compound, theory, remark, unrelaxed W_sep [J/m2]
largely disordered BaRe on amorphous Al2O3, ML-r2SCAN, a learned potential made the glass, 2.6
"Al2O3 with a PtSc overlayer, with 2 O/nm² at the interface", ML-r2SCAN, a learned potential made the glass, 3.2
Pt3Pb on amorphous ZrO2, ML-r2SCAN, a learned potential made the glass, 0.7
"HfO2 with a largely disordered Al3Pt overlayer, with 7 O/nm² at the interface", ML-r2SCAN, a learned potential made the glass, 3.4